ML-r²SCAN and r²SCAN+rVV10 gives tetragonal S$_{4}$TeZn$_{5}$ in I-4m2, No. 119 an ε$_{ion}$ of 3.10.